K6TaNbSe4S4 (P4/n) / ML-r²SCAN+rVV10 / hole eff. mass: 2.99 mₑ
Pt3Ir on an a-HfSiO4 substrate, interfacial oxygen 2 nm⁻² / ML-r2SCAN meta-GGA (remark: a learned potential made the glass; this method failed a lab check) / effective gate work function φm,eff: 5.83 eV